The numbers that follow are not calculations or measurements: all are machine-learned estimates of what the specified method would give. Some random noise has been added.

Note on Mo on Si's site next to Sn on Si's site in diamond cubic Si (Fd-3m): binding energy of the complex (neutral defects, energy cost of separating the pair) with estimated HSE06 is 0.3 eV.
At the estimated HSE06 level, the pair binding energy for neutral pair from neutral constituents (isolated defects minus complex) for a Zn interstitial defect complexed with a Li interstitial defect (Znᵢ–Liᵢ) in rhombohedral perovskite lanthanum aluminate is about 0.53 eV.
If estimated HSE06 is used for a Ru<sub>Sc</sub>-Ru<sub>i</sub> pair in cubic Sc<sub>2</sub>O<sub>3</sub> (Ia-3), the resulting binding energy (positive if they attract) (between neutral defects) is 0.6 eV.
Density functional theory with estimated r²SCAN puts the relaxed separation work for Cr(110) on rock salt-type ZrN(110) with N at a coverage of 0.12 ML where the two meet (remark: not checked against measurements) at about 3.6 J/m².
For Mg (hcp) on Si(001) with a substitutional Sn atom at the interface (remark: an idealized interface), the solute segregation energy (energy with the dopant at its preferred interface site less that with it in the semiconductor) at the estimated r²SCAN level of theory is -1.28 eV.
Applied to a Sc–Cr defect pair (Sc(i)–Cr(i)) in diamond cubic Si, estimated HSE06 gives the binding energy for neutral defects (isolated defects minus complex) as 0.94 eV.
Here the relaxed work of adhesion for rock salt-type MgO(110) coated with W(110), with Mg at a coverage of 0.86 ML at the boundary (remark: this method failed a lab check: a work of adhesion's change between two substrates) is given by estimated r2SCAN+rVV10 as 2.0 J/m².
In estimated HSE06, the binding energy (positive if they attract) (between neutral defects) associated with a nearest-neighbor Ti_i–O_Si pair in diamond cubic Si (Fd-3m) is 2.2 eV.
With estimated r²SCAN, the interface segregation energy for Se substituting for Si in the interfacial region of Ni2B (relaxed from COD 1511265)/Si(111) (remark: an idealized interface) is about -1.6 eV.
The estimated r²SCAN number for the relaxed adhesion energy (work per area to split the interface, minimized over which surface keeps the impurity) of the interface between In(101) and Al-terminated 211 MAX-type V2AlC(0001) containing C impurities at 1.1e15 cm⁻² (remark: not checked against measurements) is 0.41 J/m².
In estimated HSE06, the cluster binding energy (isolated neutral vacancy and dopants minus the neutral cluster) associated with a vacancy decorated with three As and one Be on adjacent substitutional sites in diamond-cubic germanium (Fd-3m) is 5.4 eV.
If estimated r²SCAN is used for one Na atom in an interstitial position at the plane of contact between Pd2Si and Ge(111) (remark: an idealized interface), the resulting segregation energy is -0.9 eV.
The estimated r²SCAN data give the segregation energy per dopant atom for a single Co interstitial at the boundary between Si(001) and a film of Be5Au (remark: an idealized interface) as -2.28 eV.
The complex binding energy for neutral pair from neutral constituents (positive = bound) obtained with estimated HSE06 for the platinum-palladium pair (Pt_{Si}–Pd_{i}) in Si is 1.7 eV.
